Estimates, from a fitted model

Columns: ML-estimated bandgap [eV]; ML-estimated compression modulus [GPa]; ML-estimated thermal conductivity κ [W/(cm K)]; ML-estimated Debye temperature θ_D [K]
Cu<sub>6</sub>In<sub>6</sub>Lu<sub>4</sub>S<sub>24</sub>Sn<sub>3</sub> | 1.5 66 0.0123 258
Ba<sub>3</sub>LaScSe<sub>6</sub> | 1.9 45.5 0.0069 212
La<sub>4</sub>O<sub>25</sub>Tb<sub>2</sub>Te<sub>8</sub> | 3.8 64 0.0121 288
La2CoOsO6 | 0.35 158 0.0261 333
Sn<sub>0.96</sub>Co<sub>0.01</sub>Mo<sub>0.024</sub>W<sub>0.006</sub>O<sub>2</sub> | 3.7 211 0.412 540
Rb<sub>0.03</sub>Na<sub>2.97</sub>WClO<sub>4</sub> | 5.0 35.5 0.0174 285
Br<sub>7</sub>Fe<sub>3</sub>SSb | 2.0 18.1 0.0077 147
BaGeHgS<sub>4</sub> | 3.1 33.8 0.0074 200
Hg<sub>0.02</sub>Cd<sub>0.98</sub>Te | 1.4 40.8 0.0317 158
Ca<sub>6</sub>Ge<sub>6</sub>H<sub>12</sub>O<sub>24</sub> | 5.6 69 0.0338 452
Pb<sub>1.8</sub>Ba<sub>1.2</sub>MgNb<sub>2</sub>O<sub>9</sub> | 3.3 103 0.0140 359
Na4BaSn3S9 | 2.6 25.9 0.0081 220
Rb<sub>0.15</sub>Cs<sub>2.85</sub>GaP<sub>2</sub> | 1.5 17.5 0.0069 139
NdP2BiO8 (I41/amd) | 4.5 97 0.0196 389
GdKSe<sub>2</sub> | 3.1 38.0 0.0230 226
Cs<sub>0.02</sub>Cu<sub>0.98</sub>BSe<sub>2</sub> | 3.0 96 0.0449 329
Ga<sub>4</sub>MnTe<sub>0.2</sub>S<sub>6.8</sub> | 3.1 46.4 0.0193 285
Sr<sub>2.99</sub>Eu<sub>0.01</sub>Al<sub>2</sub>O<sub>6</sub> | 5.4 127 0.0306 483
Ba0.1Cs0.9AuF6 | 3.1 14.2 0.0099 138
K<sub>8</sub>N<sub>2</sub>Te | 1.2 16.6 0.0115 191
Cl<sub>5</sub>RbSn<sub>2</sub> | 3.9 17.2 0.0057 165
Al<sub>3</sub>Bi<sub>2</sub>DyS<sub>6</sub>Se<sub>3</sub> | 1.5 43.0 0.0072 232
CuGeSe<sub>7</sub>Tl<sub>3</sub> | 1.0 29.2 0.00448 154
BaNbS<sub>2</sub> | 0.71 68 0.0210 278